Estimated by a model fitted to DFT

- Hf1 O4 Zr1 (Pc, no. 7), pair made of lanthanum on the zirconium site and scandium on the zirconium site, chemically ordered alloy: ML-estimated HSE06 binding energy (positive if they attract) (La_Zr(0) + Sc_Zr(0) → La_Zr–Sc_Zr(0)) 0.99 eV
- beta-Ga2O3, pair made of carbon on the oxygen site and copper on the gallium site: estimated HSE06 binding energy (positive if they attract) (C_O(+1) + Cu_Ga(-1) → C_O–Cu_Ga(0)) 2.57 eV
- diamond cubic Si, pair made of carbon at a substitutional site and palladium at a substitutional site: surrogate HSE06 binding energy (positive if they attract) (Fermi level at mid-gap) 0.62 eV
- monoclinic HfO2, pair made of niobium on the hafnium site and the lithium interstitial: ML-HSE06 binding energy (positive if they attract) (Nb_Hf(-1) + Li_i(0) → Nb_Hf–Li_i(-1)) 0.37 eV
- β-Si3N4 (P63/m), Hf on Si's site next to a vacancy of Si: surrogate HSE06 binding energy (positive if they attract) (Fermi level at mid-gap) 1.35 eV
- c-In2O3, pair made of lutetium on the indium site and zinc on the indium site: ML-HSE06 binding energy (positive if they attract) (between neutral defects) 0.15 eV